These calculated values have been blurred a little, so none is exact

A single Ta atom replacing Hf immediately neighbouring S substituting for O in monoclinic HfO2 (space group P21/c) was studied in approximate HSE06 (remark: a level of S_O–Ta_Hf may be missing), where its binding energy in the neutral charge state equals 0.66 eV.